Estimated by a model fitted to DFT

{"formula": "wurtzite AlN", "case": "vacancy-assisted Cl on N sites (with V_N) in the +3 charge state", "xc": "estimated HSE06", "diffusion barrier [eV]": 4.64}
{"formula": "diamond", "case": "C-site Mn with an adjacent C vacancy in the +2 charge state", "xc": "estimated r2SCAN", "migration barrier [eV]": 8.45}
{"formula": "silicon", "case": "interstitially diffusing Hf in charge state +4", "xc": "ML-estimated r2SCAN", "hopping barrier for long-range diffusion [eV]": 1.53}
{"formula": "rhombohedral LiTaO3", "case": "interstitially diffusing In, q = +3", "xc": "surrogate r2SCAN", "hopping barrier for long-range diffusion [eV]": 2.11}